Estimated by a model fitted to DFT

SrZrN2 (10-14) on top of AlF3 (11-20)
functional: ML-r2SCAN+rVV10
interfacial work of separation: 0.69 J/m2

HgIn (10-14) on top of ThGe (100)
functional: ML-r2SCAN+rVV10
interfacial work of separation: 1.35 J/m2